Surrogate-model predictions for materials that may not exist

## La3Sr2 [I4_1/acd]
ML-r2SCAN results
bulk modulus: 17.2 GPa

## Ni2SnZr2 [P6_3/mmc]
ML-r2SCAN+rVV10 results
bulk modulus: 148 GPa